Machine-learning estimates for real and hypothetical materials (not simulated directly):

According to ML-r2SCAN, Zr<sub>18</sub>C<sub>5</sub>Se<sub>10</sub>O<sub>3</sub> in C2/m, monoclinic has a C11 of 241 GPa.
At the ML-r2SCAN level, ZrBe<sub>12</sub> in I4/mmm, tetragonal shows a C11 of 341 GPa.
At the ML-r2SCAN level, Sr8FeIn2 in Pbca shows a C11 of 34 GPa.
At the ML-r2SCAN level, Mg<sub>4</sub>NiGa<sub>3</sub> in Pmm2, orthorhombic shows a C11 of 102 GPa.
According to ML-r2SCAN, AuPd<sub>6</sub>As in P4/mmm, tetragonal has a C11 of 205 GPa.
According to ML-r2SCAN, SrYPd<sub>4</sub>Ga<sub>2</sub> in I222, orthorhombic has a C11 of 138 GPa.
At the ML-r2SCAN level, BiCu<sub>3</sub>O<sub>2</sub>(SeO<sub>3</sub>)<sub>2</sub>Br in Pmmn, orthorhombic shows a C11 of 113 GPa.
At the ML-r²SCAN+rVV10 level, NbSbSe4 in P2/m shows a C11 of 82 GPa.
According to ML-r2SCAN, Mn<sub>3</sub>Te<sub>4</sub> in P-1, triclinic has a C11 of 70 GPa.
According to ML-r2SCAN, TaCu<sub>7</sub>Mo<sub>7</sub>O<sub>22</sub> in P6<sub>3</sub>mc, hexagonal has a C11 of 303 GPa.
At the ML-r2SCAN level, Zr<sub>16</sub>B<sub>3</sub>C<sub>9</sub>S<sub>4</sub> in R-3m, rhombohedral shows a C11 of 374 GPa.
At the ML-r2SCAN level, SAl in Cmcm, orthorhombic shows a C11 of 86 GPa.
According to ML-r2SCAN, La<sub>5</sub>MgCo<sub>2</sub> in Immm, orthorhombic has a C11 of 52 GPa.
According to ML-r2SCAN, Pr<sub>2</sub>MoC<sub>2</sub> in Imm2, orthorhombic has a C11 of 208 GPa.
At the ML-r2SCAN level, Cu2InAl2 in Pmmn shows a C11 of 181 GPa.
According to ML-r²SCAN+rVV10 and r²SCAN, SrBaPtBi in R3m, rhombohedral has a C11 of 65 GPa.